| crystal | theory | remark | formation energy [eV/atom] |
|---|---|---|---|
| amorphous cobalt-tungsten-bismuth (57 at.% Co, 38 at.% W and 5 at.% Bi) | ML-r²SCAN | a learned potential made the glass | 0.3 |
| melt-quenched amorphous Y15.7Si11.2P10.5O43.9N18.8 | ML-r2SCAN+rVV10 | a learned potential made the glass | -2.7 |
| melt-quenched amorphous Ca-doped Al2O3 (12 cation % Ca) | ML-r2SCAN+rVV10 | a learned potential made the glass | -3.3 |
| melt-quenched amorphous indium-selenium-sulfur (4 at.% In, 87 at.% Se and 9 at.% S) | ML-r2SCAN+rVV10 | a learned potential made the glass | 0.1 |
| melt-quenched amorphous indium-tellurium-selenium (11 at.% In, 42 at.% Te and 47 at.% Se) | ML-r2SCAN+rVV10 | a learned potential made the glass | -0.1 |
| melt-quenched amorphous indium-germanium-tellurium-oxygen (11 at.% In, 35 at.% Ge, 10 at.% Te and 44 at.% O) | ML-r2SCAN+rVV10 | a learned potential made the glass | -1.1 |
| amorphous iron-aluminum-boron (61 at.% Fe, 4 at.% Al and 35 at.% B) | ML-r²SCAN | a learned potential made the glass | 0.0 |
| melt-quenched amorphous Ta-Zr-Ti-O (cation ratio Ta:Zr:Ti = 52:31:17) | ML-r2SCAN+rVV10 | a learned potential made the glass | -3.3 |
| amorphous Ga57Ag9Se34 | ML-r2SCAN+rVV10 | a learned potential made the glass | -0.2 |
| melt-quenched amorphous Si-Mg-Ge-O (cation ratio Si:Mg:Ge = 72:19:9) | ML-r2SCAN+rVV10 | a learned potential made the glass | -2.8 |
| amorphous Y53Zr25Ni22 oxide | ML-r2SCAN+rVV10 | a learned potential made the glass | -3.5 |
| melt-quenched amorphous silver-silicon-tellurium-selenium (32 at.% Ag, 9 at.% Si, 16 at.% Te and 43 at.% Se) | ML-r2SCAN+rVV10 | a learned potential made the glass | -0.1 |